Machine-learning estimates, not calculations

compound  symmetry  case  functional  remark  result
zircon-type hafnium silicate  I41/amd, #141  interstitial tantalum (Ta_i) diffusion, charge state +1  ML-predicted HSE06 hybrid DFT  -  migration barrier 0.74 eV
monoclinic hafnium oxide  -  complex formed by oxygen-site phosphorus and hafnium-site silicon  estimated HSE06 hybrid DFT  -  pair binding energy (isolated defects minus complex) for (P_O-Si_Hf)³⁺ formed from P_O³⁺ + Si_Hf⁰ 3.17 eV
rhombohedral perovskite lanthanum aluminate  -  complex formed by lanthanum-site sodium and lanthanum-site nickel  ML-predicted HSE06 hybrid DFT  -  pair binding energy (isolated defects minus complex) for (Na_La-Ni_La)⁺ formed from Na_La⁰ + Ni_La⁺ 0.88 eV
bixbyite indium oxide  Ia-3, #206  complex formed by oxygen-site carbon and oxygen-site selenium  surrogate HSE06 hybrid DFT  -  pair binding energy (isolated defects minus complex) for n-type limit, E_F = E_c 0.86 eV
monoclinic zirconia  -  complex formed by zirconium-site arsenic and zirconium-site barium  ML-estimated HSE06 hybrid DFT  -  pair binding energy (isolated defects minus complex) for (As_Zr-Ba_Zr)⁺ formed from As_Zr⁺ + Ba_Zr⁰ 1.18 eV
β-gallium oxide  -  complex formed by gallium-site molybdenum and the cobalt interstitial  surrogate HSE06 hybrid DFT  shallow levels aren't counted  transition level ε(2+/+) measured from the VBM 2.68 eV
aluminum arsenide  -  complex formed by arsenic-site chlorine and aluminum-site antimony  estimated HSE06 hybrid DFT  shallow levels aren't counted  transition level ε(2+/+) measured from the VBM 1.18 eV
4H-silicon carbide  P63mc, #186  vacancy-assisted diffusion of substitutional bismuth on silicon sites, charge state +3  surrogate r2SCAN meta-GGA  -  migration barrier 6.15 eV
gallium arsenide  -  complex formed by gallium-site indium and gallium-site sodium  ML-HSE06 hybrid DFT  -  pair binding energy (isolated defects minus complex) for (In_Ga-Na_Ga)²⁻ formed from In_Ga⁰ + Na_Ga²⁻ -0.05 eV
zircon-type ZrSiO4  -  complex formed by zirconium-site tin and a vacancy on the oxygen sublattice  ML-estimated HSE06 hybrid DFT  -  pair binding energy (isolated defects minus complex) for (Sn_Zr-V_O)⁰ formed from Sn_Zr⁰ + V_O⁰ 1.24 eV
monoclinic ordered Hf0.5Zr0.5O2  Pc, #7  complex formed by hafnium-site gallium and zirconium-site indium, alloy in an ordered configuration  ML-HSE06 hybrid DFT  -  pair binding energy (isolated defects minus complex) for (Ga_Hf-In_Zr)²⁻ formed from Ga_Hf⁻ + In_Zr⁻ -0.01 eV
rutile titanium dioxide  P42/mnm, #136  complex formed by titanium-site niobium and the beryllium interstitial  surrogate HSE06 hybrid DFT  -  pair binding energy (isolated defects minus complex) for (Nb_Ti-Be_i)³⁺ formed from Nb_Ti⁺ + Be_i²⁺ -0.03 eV